Task: estimate the ML-r²SCAN+rVV10 with HSE06 band edges result for a film of orthorhombic antiperovskite Ca3AsN(110) on tetragonal CuAlS2(110), coincidence cell 2.
Answer: VBO (Ca3AsN − CuAlS2) 1.75 eV

Task: estimate the ML-r²SCAN+rVV10 result for double-layer NbReTe4 (remark: this method failed a lab check).
Answer: W_sep 0.347 J/m2

Q: What does ML-r²SCAN+rVV10 with HSE06 band edges give for a film of rhombohedral RbHoS2(10-14) on tetragonal SnO2(101) (remark: 4f levels left out)?
A: The VBO (RbHoS2 − SnO2) is 1.95 eV.

Task: estimate the ML-DFT (r2SCAN) result for a (10-10)-oriented Mn2Co3Si surface (P63/mmc, hexagonal).
Answer: workfunction 4.40 eV

Q: What does ML-r²SCAN+rVV10, quasi-harmonic to first order give for gallium(II) oxide (GaO) (Pnnm, orthorhombic)?
A: The mean linear thermal expansion coefficient at room temperature from r2SCAN is 10.1 10⁻⁶/K.

Task: estimate the ML-r²SCAN+rVV10 with HSE06 band edges result for monoclinic TaAs2(100) deposited on cubic AlAs(110) (remark: this method failed a lab check).
Answer: Ec − EF at the interface 0.83 eV

Task: estimate the ML-r²SCAN+rVV10 result for a-Al0.59Si0.26Ba0.15O1.555 (remark: a learned potential made the glass).
Answer: formation energy -3.20 eV per atom

Q: What does ML-r²SCAN+rVV10 give for a-Si0.64Ta0.36O2.18 (remark: a learned potential made the glass)?
A: The volumetric mass density is 4.17 g/cm^3.

Task: estimate the ML-TASK result for YAlSe3 (R3m, rhombohedral).
Answer: predicted band gap 2.22 eV

Task: estimate the ML-r²SCAN+rVV10 result for orthorhombic YCrO3(110) deposited on rhombohedral MgCN2(01-12) (remark: this method failed a lab check).
Answer: ideal work of separation 1.18 J/m2

Task: estimate the ML-DFT (r2SCAN) result for Cd2SiS4 (C2).
Answer: bulk modulus B 36.7 GPa

Task: estimate the ML-r²SCAN with HSE06 band edges result for the VPd3/3C-SiC(110) interface (remark: this method failed a lab check).
Answer: Ec − EF at the interface 0.63 eV

Q: What does ML-DFT (r2SCAN) give for Cs3Ca2NiCl9 (P-3m1, trigonal)?
A: The conduction-band effective mass is 16.3 m_0.

Q: What does ML-hybrid DFT (HSE06) give for amorphous Si81Sr16Mg3 oxide (remark: a learned potential made the glass)?
A: The predicted bandgap energy with band tails included is 5.48 eV.

Task: estimate the ML-r²SCAN+rVV10 result for amorphous Zr55Ta45 oxide (remark: a learned potential made the glass).
Answer: E 117 GPa

Q: What does ML-r²SCAN+rVV10 give for monolayer h-BN supported on Ir(100)?
A: The Wad (unrelaxed) is 0.50 J/m2.

Q: What does ML-DFT (r2SCAN) give for V3Ir5 (I4/mmm)?
A: The bulk modulus B is 315 GPa.

Q: What does ML-DFT (r2SCAN) give for a (112)-oriented Ca2Ir3PdAl4 surface (P-4m2, tetragonal)?
A: The workfunction is 4.01 eV.

Task: estimate the ML-r²SCAN+rVV10 result for tetragonal Co2B(101) deposited on cubic TiN(100), coincidence cell 2 (remark: this method failed a lab check).
Answer: ideal work of separation 2.64 J/m2

Q: What does ML-HSE06+SOC give for the interface of InGaP (50% In) with GaAsP (68.75% P) on GaAs(001) (remark: this method failed a lab check)?
A: The VBO (In0.5Ga0.5P − GaAs0.3125P0.6875) is -0.28 eV.

Q: What does ML-DFT (r2SCAN) give for YBi2S4 (C2/m, monoclinic)?
A: The bulk modulus B is 31.6 GPa.

Q: What does ML-r²SCAN with hybrid band edges give for an a-Zr0.9Si0.1O2 gate dielectric on Ge (remark: a learned potential made the glass; this method failed a lab check)?
A: The CBO (Zr0.9Si0.1O2 − Ge) is 2.26 eV.

Q: What does ML-DFT (r2SCAN) give for La24Nb5Re15Si24W4 (P1)?
A: The bulk modulus B is 103 GPa.

Q: What does ML-r²SCAN+rVV10 give for silver dissolved at low concentration in tellurium (Te) (R-3m, rhombohedral)?
A: The E_sol relative to the pure solute element is 0.16 eV.